Estimates for ideal, clean interfaces

Pnma ZrPtGe(100) on P4/nmm ThOS(001) by surrogate r²SCAN+rVV10 (remark: this method failed a lab check: work of separation) → separation work 1.9 J/m2
β′-NbRu(101) grown on cubic LuMg(100) by surrogate r²SCAN+rVV10 → separation work 3.35 J/m2
cubic ScAl₃(100) grown on hexagonal YCu₅(101̄0) by surrogate r²SCAN+rVV10 → separation work 2.99 J/m2
orthorhombic NbB(001) grown on orthorhombic Zr₃AlN(021) by surrogate r²SCAN+rVV10 → separation work 4.35 J/m2
Pnma Pt2Ge3(100) on P6322 SrTa4O11(10-12) by surrogate r²SCAN+rVV10 (remark: this method failed a lab check: work of separation) → separation work 1.14 J/m2
body-centered tetragonal In(101) grown on hexagonal CuS(0001) by surrogate r²SCAN+rVV10 → separation work 1.12 J/m2
hcp Os(101̄0) grown on hexagonal Hf₅Ge₃(0001) by surrogate r²SCAN+rVV10 → separation work 4.44 J/m2
Ag(001)–Ta₂O₅(110) interface by surrogate r²SCAN+rVV10 (remark: this method failed a lab check: a work of adhesion's change between two substrates) → ideal work of separation (W_sep) 0.82 J/m2
orthorhombic BaCu₂Se₂(100) grown on tetragonal PrOBr(001) by surrogate r²SCAN+rVV10 → separation work 0.42 J/m2
I4/mmm MoSi2(101) on Pm-3m CoAl(110) by surrogate r²SCAN+rVV10 → separation work 3.7 J/m2
tetragonal CuAl₂(110) grown on tetragonal SnO₂(101) by surrogate r²SCAN+rVV10 (remark: this method failed a lab check: work of separation) → separation work 3.57 J/m2
B2 TbMg(111) grown on fcc Pd(100) by surrogate r²SCAN+rVV10 → separation work 4.09 J/m2
monoclinic Ni₅Ge₃(100) grown on cubic Cu₃Au(110) by surrogate r²SCAN+rVV10 → separation work 3.09 J/m2
orthorhombic CaTi₂O₄(001) grown on cubic OsSi(100) by surrogate r²SCAN+rVV10 (remark: this method failed a lab check: work of separation) → separation work 2.39 J/m2
cubic TiRu(111) grown on rutile IrO₂(100) by surrogate r²SCAN+rVV10 → separation work 4.95 J/m2
bcc W(110) grown on tetragonal SrTiN₂(001) by surrogate r²SCAN+rVV10 (remark: this method failed a lab check: work of separation) → separation work 1.16 J/m2